A fitted model's guesses for real and hypothetical materials (not first-principles results).

We ran ML-r²SCAN+U on monoclinic Ni2(OH)3F [C2/m, monoclinic] and found that its highest phonon frequency is 3768 cm-1. When triclinic Mg8Hg3OsS12 [P1, triclinic] is calculated with ML-r²SCAN, the highest phonon frequency is 408 cm-1. When orthorhombic BSF [Pnma, orthorhombic] is calculated with ML-r²SCAN+rVV10, the highest phonon frequency is 1252 cm-1. We ran ML-r²SCAN on Al3AsH3O7 [P1] and found that its highest phonon frequency is 3421 cm-1.